Neural-network predictions for known or invented materials (not calculations)

Q: What does ML-r²SCAN give for a-(Ga2O3)0.198(ZnO)0.287(TiO2)0.275(SiO2)0.24 (remark: a learned potential made the glass)?
A: The ε(0) is 12.0.

Task: estimate the ML-r²SCAN result for amorphous Mg98Sb2 oxide (remark: a learned potential made the glass).
Answer: ε(0) 10.1

Q: What does ML-r²SCAN give for a-Hf0.67Lu0.23Al0.1O1.015N0.547 (remark: a learned potential made the glass)?
A: The ε(0) is 20.5.

Task: estimate the ML-r²SCAN result for a-(B2O3)0.92(Y2O3)0.08 (remark: a learned potential made the glass).
Answer: ε(0) 4.68

Task: estimate the ML-r²SCAN result for a-Si41C53H6 (at.%, 2.418 g/cm3) (remark: a learned potential made the glass).
Answer: ε(0) 10.7

Task: estimate the ML-r²SCAN result for amorphous Al54Hf34Zr12 oxide (remark: a learned potential made the glass).
Answer: ε(0) 14.1

Q: What does ML-r²SCAN give for amorphous Si56Na26Al18 oxide (remark: a learned potential made the glass)?
A: The ε(0) is 5.47.

Q: What does ML-r²SCAN give for a-(Al2O3)0.316(SiO2)0.618(CaO)0.066 (remark: a learned potential made the glass)?
A: The ε(0) is 6.01.

Task: estimate the ML-r²SCAN result for a-Si0.49Al0.27B0.24O1.062N0.455 (remark: a learned potential made the glass).
Answer: ε(0) 5.88

Task: estimate the ML-r²SCAN result for a-Ti0.4Al0.35Si0.25O0.73N0.73 (remark: a learned potential made the glass).
Answer: ε(0) 15.9

Task: estimate the ML-r²SCAN result for a-(Ga2O3)0.509(Al2O3)0.277(WO3)0.143(SnO2)0.071 (remark: a learned potential made the glass).
Answer: ε(0) 10.6

Q: What does ML-r²SCAN give for a-(SiO2)0.411(La2O3)0.143(MgO)0.251(HfO2)0.194 (remark: a learned potential made the glass)?
A: The ε(0) is 12.9.

Q: What does ML-r²SCAN give for a-Ge17As36Te47 (remark: a learned potential made the glass)?
A: The ε(0) is 20.9.

Q: What does ML-r²SCAN give for a-Ge4Te4Se21S71 (remark: a learned potential made the glass)?
A: The ε(0) is 5.93.

Task: estimate the ML-r²SCAN result for a-Si0.51Mg0.49O0.803N0.471 (remark: a learned potential made the glass).
Answer: ε(0) 8.8

Task: estimate the ML-r²SCAN result for a-(La2O3)0.439(SiO2)0.374(TiO2)0.187 (remark: a learned potential made the glass).
Answer: ε(0) 19.1

Q: What does ML-r²SCAN give for a-(HfO2)0.48(BaO)0.37(ZrO2)0.15 (remark: a learned potential made the glass)?
A: The ε(0) is 16.4.

Q: What does ML-r²SCAN give for a-(Ta2O5)0.802(TiO2)0.198 (remark: a learned potential made the glass)?
A: The ε(0) is 20.1.

Task: estimate the ML-r²SCAN result for a-(WO3)0.788(Ta2O5)0.212 (remark: a learned potential made the glass).
Answer: ε(0) 13.8

Q: What does ML-r²SCAN give for a-(SnO2)0.56(SiO2)0.259(HfO2)0.145(In2O3)0.036 (remark: a learned potential made the glass)?
A: The ε(0) is 12.1.

Q: What does ML-r²SCAN give for amorphous Si89Nb11 oxynitride with 77% N (remark: a learned potential made the glass)?
A: The ε(0) is 9.2.

Task: estimate the ML-r²SCAN result for a-(B2O3)0.74(Y2O3)0.2(Al2O3)0.06 (remark: a learned potential made the glass).
Answer: ε(0) 6.98

Task: estimate the ML-r²SCAN result for a-Sn9Se91 (remark: a learned potential made the glass).
Answer: ε(0) 9.2

Q: What does ML-r²SCAN give for a-(Al2O3)0.47(B2O3)0.27(SiO2)0.261 (remark: a learned potential made the glass)?
A: The ε(0) is 5.99.

Task: estimate the ML-r²SCAN result for amorphous Hf68B25O7 at 2.788 g/cm³ (remark: a learned potential made the glass).
Answer: ε(0) 17.3

Task: estimate the ML-r²SCAN result for amorphous Zr8As6Se86 (remark: a learned potential made the glass).
Answer: ε(0) 10.1

Task: estimate the ML-r²SCAN result for a-(TiO2)0.85(SiO2)0.15 (remark: a learned potential made the glass).
Answer: ε(0) 23.2

Q: What does ML-r²SCAN give for a-Al0.53La0.19Y0.18Hf0.1O1.329N0.148 (remark: a learned potential made the glass)?
A: The ε(0) is 15.1.

Q: What does ML-r²SCAN give for amorphous Ga30In27W26Mg17 oxide (remark: a learned potential made the glass)?
A: The ε(0) is 12.3.

Q: What does ML-r²SCAN give for amorphous Ta78Ir22 oxide (remark: a learned potential made the glass)?
A: The ε(0) is 18.4.

Q: What does ML-r²SCAN give for amorphous Ga54W20Zn14In12 oxide (remark: a learned potential made the glass)?
A: The ε(0) is 11.7.

Task: estimate the ML-r²SCAN result for amorphous Zr72Si14Y14 oxide (remark: a learned potential made the glass).
Answer: ε(0) 19.8